Rough figures, taken from calculations and perturbed at random

compound & space group & case & method & remark & result \\
\hline
polar orthorhombic HfO2 & Pca21 & tin–vacancy pair moving on the hafnium sublattice, charge state -4 & approximate r2SCAN & The r2SCAN search in the smaller supercell gave a path whose top lies 0.5 eV above this path's highest saddle in that same cell; The r2SCAN search in 96 sites also met a path whose top is at only about 2.2 eV & migration barrier (along [0 0 1]) 1.85 eV \\
4H-SiC & P63mc & vacancy-magnesium pair (Vac_{Si}–Mg_{Si}) & approximate HSE06 & Mg_Si–v_Si(+2) can rearrange into a lower defect; Mg_Si–v_Si can rearrange into a lower defect; at or just beyond a band edge in HSE06 & transition level above valence band (+2/+1) 0.09 eV \\
theta-Al2O3 & C2/m & N on O's site next to a vacancy of Al & approximate HSE06 & N_O–v_Al can rearrange into a lower defect; the host may rearrange around v_Al(+1) & binding energy (positive if they attract) (N_O(+2) + v_Al(+1) → N_O–v_Al(+3)) 6.32 eV \\